Compound	Symmetry	Theory	Estimated E_gap [eV]
V3Te2Se4	P3m1, trigonal	ML-hybrid DFT (HSE06)	0.00
Zn2In3HgAs3S3	P4mm	ML-GW (G0W0@r2SCAN)	0.82
LiTl2SbTe4	I-4	ML-hybrid DFT (HSE06)	0.91
SbCuAsO4	C2/c	ML-hybrid DFT (HSE06)	2.95